Estimated by a model fitted to DFT

| crystal | method | remark | work of separation [J/m²] |
|---|---|---|---|
| tantalum(111) grown on FeCo(110) | surrogate r2SCAN+rVV10 | - | 4.34 |
| NdPt2(111) grown on tin(110) | surrogate r2SCAN+rVV10 | - | 2.61 |
| aluminum(110) grown on platinum digermanide (110) | surrogate r2SCAN+rVV10 | - | 1.84 |
| Ti2AlC(0001) grown on Sm2O2Te(103) | surrogate r2SCAN+rVV10 | this method failed a lab check: work of separation | 2.32 |
| gold(111) grown on rhodium(111) | surrogate r2SCAN+rVV10 | - | 3.14 |
| vanadium(110) grown on hexagonal yttrium disilicide (10-11) | surrogate r2SCAN+rVV10 | - | 3.56 |
| Fm-3m NdS(100) on P4/nmm AgLaOS(001) | surrogate r2SCAN+rVV10 | this method failed a lab check: work of separation | 1.55 |
| Pm-3m LuMg(100) on Pm-3m TiRe(100) | surrogate r2SCAN+rVV10 | - | 4.31 |
| R3m MoS2(0001) on P-31m SrSb2O6(11-20) | surrogate r2SCAN+rVV10 | - | 0.34 |
| ScPt3(100) grown on lutetium(0001) | surrogate r2SCAN+rVV10 | - | 5.14 |
| AuSn(0001) grown on Nb5N6(0001) | surrogate r2SCAN+rVV10 | - | 1.97 |
| Y3Ge4(001) grown on LaNi2(100) | surrogate r2SCAN+rVV10 | - | 2.2 |
| potassium(110)/baddeleyite-structured hafnium oxide (111) | surrogate r2SCAN+rVV10 | this method failed a lab check: a work of adhesion's change between two substrates | 0.6 |
| iridium oxide (100) grown on Hf2N2S(0001) | surrogate r2SCAN+rVV10 | this method failed a lab check: work of separation | 2.62 |
| copper diselenide (010) grown on Hf3Al3C5(0001) | surrogate r2SCAN+rVV10 | - | 2.34 |
| gold(100) grown on gold(I) iodide (001) | surrogate r2SCAN+rVV10 | this method failed a lab check: work of separation | 0.46 |
| Ta2Ni(110) grown on SmRh(111) | surrogate r2SCAN+rVV10 | - | 4.48 |
| YPt3(110) grown on YNi2(110) | surrogate r2SCAN+rVV10 | - | 4.49 |
| TmTl(111) grown on CaGe2O5(010) | surrogate r2SCAN+rVV10 | this method failed a lab check: work of separation | 2.13 |
| I-4 Cu2ZnGeTe4(001) on I-42d CaGeN2(001) | surrogate r2SCAN+rVV10 | - | 1.26 |
| Y2BiO2(101) grown on zirconium silicon selenide (001) | surrogate r2SCAN+rVV10 | - | 0.79 |
| Cmcm YSi(111) on P-62m Pt2Ge(10-10) | surrogate r2SCAN+rVV10 | - | 3.18 |
| calcium(111)/hafnium disilicide (101) | surrogate r2SCAN+rVV10 | this method has passed no lab check, and failed one on pairs that react | 2.01 |
| Pnma Ni2Si(001) on Fm-3m Pt(111) | surrogate r2SCAN+rVV10 | - | 4.51 |